Predictions of a model fitted to DFT for known or invented materials (not calculations).

Compound  Symmetry  Case  Method  Remark  Result
VMnSe4  P2/m, no. 10  -  ML-r²SCAN+rVV10  -  elastic shear modulus 19 GPa
VTlTeO6 (0001)  P312, no. 149  from the bulk band edges  ML-HSE06  -  IP 6.1 eV
Sb0.44Ge0.26Te0.2Se0.1 glass  -  -  ML-r²SCAN+rVV10  a learned potential made the glass  E-modulus 31 GPa
VMnZn3N4 (210)  P-43m, no. 215  -  ML-r2SCAN  -  work function Φ 4.2 eV
N0.47Si0.46Mg0.07 glass (ρ = 2.454 g/cm³)  -  -  ML-r²SCAN+rVV10  a learned potential made the glass  formation energy per atom -0.9 eV/atom
PbMg2RaS4  P21, no. 4  -  ML-r2SCAN  -  isotope-pure κph at T = 300 K, averaged over directions (BTE, r2SCAN) 0.9 W m⁻¹ K⁻¹
Ge2Se3  R-3, no. 148  -  ML-r²SCAN+rVV10  -  isotope-pure κph at T = 300 K, averaged over directions (BTE, r2SCAN) 1.3 W m⁻¹ K⁻¹
Pt(111) on YF3(010) (β-YF3 structure)  -  -  ML-r²SCAN+rVV10  this method failed a lab check  W_sep 0.4 J/m^2
silver tantalate/K0.5Ag0.5TaO3 heterojunction, coherently strained to (001)-oriented LaScO3  -  -  an ML model of a dielectric-dependent hybrid + spin-orbit coupling  this method failed a lab check  valence band offset Ev(AgTaO3) − Ev(K0.5Ag0.5TaO3) 0.3 eV
B solute in hcp Co at 700 K  -  -  ML-r2SCAN  -  intergranular segregation free energy -1.3 eV
tetragonal zirconia (100) with a magnesium ditelluride (110) overlayer  -  -  ML-r²SCAN+rVV10 with HSE06 band edges  -  valence band offset Ev(MgTe2) − Ev(ZrO2) 3.5 eV
CeRb2Cs2S4  C2/m, no. 12  -  ML-HSE06  -  estimated bandgap energy 2.2 eV
Ga6SrGeAs8  F-43m, no. 216  -  ML-r2SCAN  -  bulk elastic modulus 61 GPa
SrTi0.75Ge0.25O3/Sr0.5Ca0.5SnO3 on SrTiO3(001)  -  -  an ML model of a dielectric-dependent hybrid + spin-orbit coupling  this method failed a lab check  conduction band offset Ec(Sr0.5Ca0.5SnO3) − Ec(SrTi0.75Ge0.25O3) 0.4 eV
MnHfB3  Cmcm, no. 63  -  ML-revTPSS  -  formation enthalpy -0.8 eV/atom
InS2 (011)  Imma, no. 74  -  an ML model of the study of adsorption in HSE06 (starting from r²SCAN's structures)  -  E_ads of NH3 (HSE06) -0.8 eV
Ti5Sn3/β-Ga2O3 (-201) metal-semiconductor junction  -  -  ML-r2SCAN  -  interfacial energy per unit area (γ_int) -2.9 J/m^2
holmium tin oxide  Fd-3m, no. 227  -  ML-r2SCAN  -  conduction-band effective mass 0.3 m0
Al3HgIr (100)  Pm-3m, no. 221  -  ML-r2SCAN  -  work function Φ 4.3 eV
GaAs/Al0.125Ga0.875As0.75P0.25 on In0.125Al0.875As(001)  -  -  ML-HSE06 + spin-orbit coupling  this method failed a lab check  conduction band offset Ec(Al0.125Ga0.875As0.75P0.25) − Ec(GaAs) 0.2 eV
Sb8As9  P-1, no. 2  neutral V(As) defect, As-rich  ML-r²SCAN+rVV10  -  formation energy E_f 0.9 eV
P63/mmc Ti(10-11) on Cmcm BaPdS2(110)  -  -  ML-r²SCAN+rVV10  this method failed a lab check  W_sep 3.8 J/m^2
MoThLa4O11  C2, no. 5  -  ML-r2SCAN  -  ε∞ 4.5
Mo2GaNaO8  P-1, no. 2  -  ML-r²SCAN+rVV10, without spin-orbit coupling, over all directions  -  conduction-band effective mass 7 m0